Learned estimates of DFT results for possibly hypothetical materials

ML-DFT-r2SCAN gives Mg$_9$Gd$_7$Ge$_{12}$B$_{28}$ (space group Pbam, no. 55) a bare plasma frequency ω$_{pl}$ of 1.81 eV.

ML-r²SCAN+U predicts that Pu$_{49}$Mo$_{18}$ (space group P2/m, no. 10) has a bare plasma frequency ω$_{pl}$ of 1.20 eV.

ML-DFT-r2SCAN gives Pt$_4$Pd$_3$V$_2$Nb$_6$Ti$_5$ (space group R$\bar{3}$m, no. 166) a bare plasma frequency ω$_{pl}$ of 2.31 eV.

ML-DFT-r2SCAN gives Au$_2$IrCa$_6$ (space group P2$_1$/c, no. 14) a bare plasma frequency ω$_{pl}$ of 2.29 eV.

ML-DFT-r2SCAN gives Nb6ZnCo (space group Pm-3) a bare plasma frequency ω$_{pl}$ of 3.20 eV.

ML-r²SCAN+rVV10 gives Ag$_2$Br$_{13}$ (space group P$\bar{1}$, no. 2) a bare plasma frequency ω$_{pl}$ of 1.28 eV.

ML-DFT-r2SCAN predicts that InAuTiHf (space group P4mm, no. 99) has a bare plasma frequency ω$_{pl}$ of 4.07 eV.

ML-DFT-r2SCAN gives ScInPtSn2 (space group P4/nmm) a bare plasma frequency ω$_{pl}$ of 3.84 eV.

ML-DFT-r2SCAN predicts that F$_{12}$CuSn$_3$ (space group P4/mmm, no. 123) has a bare plasma frequency ω$_{pl}$ of 1.68 eV.

ML-DFT-r2SCAN gives Sr4Ag5Ga2 (space group P2/m) a bare plasma frequency ω$_{pl}$ of 3.45 eV.

ML-DFT-r2SCAN predicts that Cu$_6$Zn$_3$Al$_4$La (space group I4/mmm, no. 139) has a bare plasma frequency ω$_{pl}$ of 4.82 eV.

ML-r²SCAN+rVV10 predicts that CrPt$_3$CuS$_5$ (space group Imm2, no. 44) has a bare plasma frequency ω$_{pl}$ of 1.24 eV.

ML-DFT-r2SCAN gives Ga$_4$ZnCu (space group I4/mcm, no. 140) a bare plasma frequency ω$_{pl}$ of 6.76 eV.

ML-DFT-r2SCAN gives GaFe$_4$Ca$_5$ (space group P4/mmm, no. 123) a bare plasma frequency ω$_{pl}$ of 3.08 eV.

ML-r²SCAN+rVV10 predicts that GaSr$_3$Ge$_3$ (space group C2/m, no. 12) has a bare plasma frequency ω$_{pl}$ of 1.59 eV.

ML-DFT-r2SCAN gives Al$_{12}$ScLa$_3$ (space group P4/mmm, no. 123) a bare plasma frequency ω$_{pl}$ of 4.67 eV.

ML-DFT-r2SCAN predicts that SnPd$_6$Sr$_2$ (space group C2/m, no. 12) has a bare plasma frequency ω$_{pl}$ of 3.65 eV.

ML-DFT-r2SCAN gives Pd$_3$ZnLa$_2$As$_4$ (space group P$\bar{4}$m2, no. 115) a bare plasma frequency ω$_{pl}$ of 3.31 eV.

ML-DFT-r2SCAN gives Ti2NiCu3 (space group Fddd) a bare plasma frequency ω$_{pl}$ of 2.66 eV.

ML-DFT-r2SCAN gives Sc$_2$SiAg (space group P4/mmm, no. 123) a bare plasma frequency ω$_{pl}$ of 3.69 eV.

ML-DFT-r2SCAN predicts that Pd$_2$Y$_2$Sr (space group Cm, no. 8) has a bare plasma frequency ω$_{pl}$ of 2.42 eV.

ML-DFT-r2SCAN predicts that Ni$_6$GaS (space group Fmmm, no. 69) has a bare plasma frequency ω$_{pl}$ of 2.88 eV.

ML-DFT-r2SCAN gives Al$_2$AgSc$_2$ (space group C2/m, no. 12) a bare plasma frequency ω$_{pl}$ of 2.89 eV.

ML-DFT-r2SCAN predicts that Cu$_2$Ta$_5$V$_5$ (space group C2/m, no. 12) has a bare plasma frequency ω$_{pl}$ of 2.57 eV.